Estimates for ideal, clean interfaces

- CrO2(100) (P42/mnm) grown on Ag2GeS3(100) (Cmc21): surrogate r2SCAN+rVV10 (remark: this method failed a lab check: work of separation) work of separation 0.56 J/m²
- C2/m Pt3Si(110) on P63/mmc Ta4AlC3(0001): surrogate r2SCAN+rVV10 work of separation 5.23 J/m²
- Li(110) on YAlO3(100) (orthorhombic perovskite structure): surrogate r2SCAN+rVV10 (remark: this method failed a lab check: a work of adhesion's change between two substrates) work of separation 1.34 J/m²
- Cu(100) (Fm-3m) grown on VTc(110) (Pm-3m): surrogate r2SCAN+rVV10 work of separation 4.33 J/m²
- Ac(111) (Fm-3m) grown on Mo3Te4(01-12) (R-3): surrogate r2SCAN+rVV10 work of separation 1.7 J/m²
- Re(0001) (P63/mmc) grown on CuAlSe2(101) (I-42d): surrogate r2SCAN+rVV10 (remark: this method failed a lab check: work of separation) work of separation 1.83 J/m²
- MgAl2C2(0001) (P-3m1) grown on ZrCl2(0001) (R3m): surrogate r2SCAN+rVV10 work of separation 0.33 J/m²
- Rb2PtCl6(111) (Fm-3m) grown on MoTe2(0001) (P63/mmc): surrogate r2SCAN+rVV10 work of separation 0.29 J/m²
- Ti5Al2C3(0001) (R-3m) grown on LaPt2(111) (Fd-3m): surrogate r2SCAN+rVV10 work of separation 3.61 J/m²
- LaMg(110) (Pm-3m) grown on Y6WO12(11-20) (R-3): surrogate r2SCAN+rVV10 (remark: this method failed a lab check: work of separation) work of separation 1.42 J/m²
- Ag2O3(110) (Fdd2) grown on Bi2O3(10-1) (P21/c): surrogate r2SCAN+rVV10 work of separation 1.25 J/m²
- AlB2(0001) (P6/mmm) grown on ThRh3(111) (Pm-3m): surrogate r2SCAN+rVV10 work of separation 4.69 J/m²
- TaGe2(0001) (P6222) grown on HfPdSn(110) (F-43m): surrogate r2SCAN+rVV10 (remark: this method failed a lab check: work of separation) work of separation 2.87 J/m²
- ScGe(001) (Cmcm) grown on Zr(10-10) (P63/mmc): surrogate r2SCAN+rVV10 work of separation 2.77 J/m²
- W(110) (Im-3m) grown on CoF2(100) (P42/mnm): surrogate r2SCAN+rVV10 (remark: this method failed a lab check: work of separation) work of separation 2.02 J/m²
- P4/mbm Hf3Ge2(100) on Cmcm Pd3S(001): surrogate r2SCAN+rVV10 work of separation 3.99 J/m²
- Fm-3m Al(110) on Pnma CaZrO3(010): surrogate r2SCAN+rVV10 (remark: this method failed a lab check: work of separation) work of separation 1.29 J/m²
- Sr2Ta2O7(010) (Cmcm) grown on SrIn2P2(10-10) (P63/mmc): surrogate r2SCAN+rVV10 work of separation 0.61 J/m²
- Ta2Se(001) (P4/nmm) grown on MoB2(01-12) (R-3m): surrogate r2SCAN+rVV10 work of separation 1.17 J/m²
- I41/amd HfSiO4(100) on R-3m NaHF2(11-20): surrogate r2SCAN+rVV10 work of separation 0.87 J/m²
- MnIr(112) (P4/mmm) grown on Pd4Se(100) (P-421c): surrogate r2SCAN+rVV10 work of separation 3.97 J/m²
- VRh3(100) (Pm-3m) grown on Rb3AuO(100) (Pm-3m): surrogate r2SCAN+rVV10 (remark: this method failed a lab check: work of separation) work of separation 1.22 J/m²
- La2BiO2(103) (I4/mmm) grown on TiO(001) (C2/m): surrogate r2SCAN+rVV10 work of separation 1.93 J/m²
- R-3 MgPdF6(0001) on Fm-3m Rb2S(111): surrogate r2SCAN+rVV10 work of separation 1.12 J/m²